# A fitted model's guesses for materials that may not exist

ML-r²SCAN+rVV10 run on Ni(111)/1L-PdSe2 junction finished: unrelaxed work of separation = 2.60 J/m²